Surrogate-model predictions for materials that may not exist (not first-principles results)

Formula; Symmetry; Case; Functional; Remark; Result
amorphous As12Ge9Se60S19; -; -; ML-HSE06; a learned potential made the glass; estimated electronic gap not counting tail states 2.42 eV
Sr₂SeCl₂; P3̄m1; -; ML-r2SCAN; -; E_f -2.68 eV per atom
amorphous Si57Se26Ti17 oxide; -; -; ML-r2SCAN with HSE06's shift; "a learned potential made the glass; this method failed a lab check"; estimated Tauc gap 4.47 eV
niobium gallium carbide (Nb₂GaC); P6₃/mmc; -; ML-r2SCAN; -; bulk modulus B 189 GPa
C₁₆H₈I₂N₂O₂; I4/mmm; -; ML-r2SCAN+rVV10; -; elastic shear modulus 6.3 GPa
MgPm₃₁N₃₁S; Cm; -; ML-HSEsol; 4f levels left out; estimated energy gap 0.89 eV
AuBe on a-HfSiO₄; -; -; ML-r2SCAN; "a learned potential made the glass; this method failed a lab check"; effective work function of the metal on the dielectric 4.19 eV
Cr; Pm-3n; dilute Mg solute; ML-r2SCAN; -; enthalpy of solution from the pure element 1.86 eV
Ho2Ce; R-3m; -; ML-r2SCAN; -; E_f 0.03 eV per atom
NbN (100)/ML WS₂ contact; -; -; ML-r2SCAN+rVV10 with HSE06 band edges; this method failed a lab check; n-SBH 0.24 eV
a-Si₂₆.₁La₅.₉Al₂.₈O₆₅.₂; -; -; ML-r2SCAN; a learned potential made the glass; E_form -3.07 eV per atom
Al (111) on top of Pt-terminated PtCoO₂ (0001) (delafossite type); -; -; ML-r2SCAN+rVV10; this method failed a lab check; ideal work of separation (W_sep) 5.53 J m-2
GaAs/AlGaAs (Al fraction 0.375) heterojunction, coherently strained to (110)-oriented Ge; -; -; ML-HSE06 + spin-orbit coupling; this method failed a lab check; conduction band offset (Al₀.₃₇₅Ga₀.₆₂₅As relative to GaAs) 0.30 eV
Pb₈InRbCs₄; R3̄m; -; ML-r2SCAN+rVV10; -; average linear thermal expansion coefficient at 300 K 25.9 ppm/°C
a-Ta₂₂.₄Y₄.₂Hf₃.₆O₆₉.₇; -; -; ML-r2SCAN with HSE06's shift; "a learned potential made the glass; this method failed a lab check"; estimated Tauc gap 4.75 eV
Ru (0001) on top of Si-terminated CoSi (111) (FeSi type); -; -; ML-r2SCAN+rVV10; this method failed a lab check; ideal work of separation (W_sep) 4.33 J m-2
PuLi₂Br₈; C2/m; -; ML-r2SCAN+rVV10; -; E_f -1.31 eV per atom
Al₂Ac₃BO₉; P3̄m1; Al_B + B_Al antisite pair, charge: 0; ML-r2SCAN; -; defect formation energy E_form of a closely spaced antisite pair 0.61 eV
sodium nickel orthophosphate (NaNiPO₄); Cmcm; (010) surface plane; ML-r2SCAN+U; -; ionization potential 6.77 eV
interface between MgAg and CdZnTe₂ (001); -; -; ML-r2SCAN with HSE06 band edges; this method failed a lab check; n-SBH 0.35 eV
cubic NaCl (110)/cubic CdSe (110) interface; -; -; ML-r2SCAN+rVV10; this method failed a lab check; separation work 0.51 J m-2
Ru₅Bi₂Co₅NbHf; R3̄; -; ML-r2SCAN; -; estimated energy gap 0.00 eV
Sc (0001) on top of ZnF₂ (100) (rutile type); -; -; ML-r2SCAN+rVV10 with HSE06 band edges; -; n-SBH 0.77 eV
Pt₁₀Sn₂Fe₂₆Sr₃; P2₁/m; -; ML-r2SCAN; -; E_f -0.21 eV per atom
C₉H₁₀O₄ (011̄) surface; P1̄; -; ML-r2SCAN+rVV10; -; specific surface energy 0.15 J m-2
monoclinic Cu₂SnS₃ (010) on top of cubic BaSnO₃ (100); -; -; ML-r2SCAN+rVV10 with HSE06 band edges; -; valence band offset (Cu₂SnS₃ relative to BaSnO₃) 2.07 eV
body-centered cubic elemental tantalum; -; isolated Si solute atom; ML-r2SCAN; -; enthalpy of solution from the pure element -0.68 eV
BiCN₂F; Cmcm; nitrogen monovacancy (V(N)); ML-DD-RSH-CAM; further charges may be stable; transition level ε(+/0) measured from the VBM 3.38 eV
LaRbTe₄ (001) surface; P4/nbm; from the bulk band edges; ML-HSE06; -; ionization potential 1.76 eV
Ti₂HfSi₂GeO₁₂; P1̄; 300 K; ML-r2SCAN; -; kL (no isotope scattering) 7.0 W/(m K)
a-Nb₁₀.₄W₉.₉Bi₄.₄Hf₄.₄O₇₁; -; -; ML-r2SCAN+rVV10; a learned potential made the glass; E_form -2.56 eV per atom
crystalline TaLa on a-Al₂O₃; -; -; ML-r2SCAN; "a learned potential made the glass; this method failed a lab check"; effective work function of the metal on the dielectric 3.33 eV